According to ML-r²SCAN, HfAg$_7$Sb$_2$ in I4/mmm has a ΔH$_f$ (incl. SOC) of 0.00 eV/atom. According to ML-r2SCAN+rVV10, AuSr$_5$Se$_8$ in F-43m has a ΔH$_f$ (incl. SOC) of -1.56 eV/atom. At the ML-r²SCAN level, La$_3$MoO$_6$ in I4$_1$32 shows a ΔH$_f$ (incl. SOC) of -3.24 eV/atom. According to ML-r²SCAN, Ti$_8$CoSi$_2$Pd$_5$N in P-6m2 has a ΔH$_f$ (incl. SOC) of -0.77 eV/atom. According to ML-r2SCAN+rVV10, Fr$_2$K$_5$O$_2$Br$_3$ in I4/mmm has a ΔH$_f$ (incl. SOC) of -1.63 eV/atom. At the ML-r²SCAN level, Rb2NpHfN4 in P2/m shows a ΔH$_f$ (incl. SOC) of -1.08 eV/atom. According to ML-r2SCAN+rVV10, CuCrTeS in I2$_1$2$_1$2$_1$ has a ΔH$_f$ (incl. SOC) of -0.40 eV/atom. At the ML-r²SCAN level, K$_2$NbTe$_3$S$_{12}$ in R-3m shows a ΔH$_f$ (incl. SOC) of -0.43 eV/atom. According to ML-r²SCAN, Sr$_2$Fe$_4$SbPN$_2$ in Amm2 has a ΔH$_f$ (incl. SOC) of -0.57 eV/atom. According to ML-r2SCAN+rVV10, Ag2KSnAs4 in Pmn21 has a ΔH$_f$ (incl. SOC) of -0.12 eV/atom. According to ML-r2SCAN+rVV10, Ba$_4$La$_3$SrTe$_8$ in R-3m has a ΔH$_f$ (incl. SOC) of -1.96 eV/atom. At the ML-r2SCAN+rVV10 level, KRbSnTe$_3$ in P-1 shows a ΔH$_f$ (incl. SOC) of -0.81 eV/atom.